# Values estimated by a neural network for real and hypothetical materials (not simulated directly)

| crystal | functional | remark | reversible work per unit area to separate the interface into two free surfaces [J m⁻²] |
|---|---|---|---|
| Cu(001) on LaScO3(001) (orthorhombic perovskite structure) | ML-r2SCAN+rVV10 | this method failed a lab check | 1.29 |
| Sc (0001) bonded to Hf-terminated SrHfO3 (101) (orthorhombic perovskite type) | ML-r2SCAN+rVV10 | this method failed a lab check | 2.00 |
| Cu (001) bonded to NbSi2 (0001) (C40 type) | ML-r2SCAN+rVV10 | this method failed a lab check | 3.53 |
| Ba(110) on LaAlO3(10−14) (rhombohedral perovskite structure) | ML-r2SCAN+rVV10 | this method failed a lab check | 1.02 |